Estimates, from a fitted model

Columns: ML-estimated atomic volume [Å³]; ML-estimated melting temperature T_m [K]; ML-estimated formation enthalpy [eV/atom]
Sr2EuSbO6: 14.25, 2229, -2.94
Sm2Cu3S2: 18.21, 1482, -1.16
Rb3NaMnCl6: 28.7, 814, -2.07
Ti3Li2ZnO8: 10.36, 1567, -2.91
Nd1.6Ce0.4CuO4: 13.18, 2007, -2.98
CsFe0.09Al2.91Se8O21: 14.69, 882, -1.57
N8H7BrO2Ta: 11.40, 510, -0.24
SbAsFe5: 13.74, 1191, -0.07
CaAl2Ge2H4O10: 9.33, 1275, -2.28
VH7CNO3 (P21/c, no. 14): 8.40, 566, -0.91
LiHo0.92Tb0.08Ge: 20.0, 1641, -0.76
Sm3BO6: 13.43, 2224, -3.61
Pr19H16SOF2: 19.87, 1349, -0.99
Sr2As2S5: 24.9, 1037, -1.20
CeGeO4: 12.67, 1779, -2.84
Mo3Mn2Pd9: 14.71, 1607, -0.17
GaHSnZn (P3m1, no. 156): 18.68, 531, -0.04
CsDy2CuSe4: 27.0, 1517, -1.71
Ba3Sn1.1Bi1.9Se8: 30.5, 1242, -1.20
K3LaO10Rb2Si3 (Pnma, no. 62): 16.87, 1458, -2.88
CuP2H4Se4: 18.12, 552, -0.10
KGe3Ti3 (Pmc21, no. 26): 19.83, 1527, -0.54
RbPt2: 20.9, 1495, -0.19
BaMgB2O5: 12.34, 1388, -3.02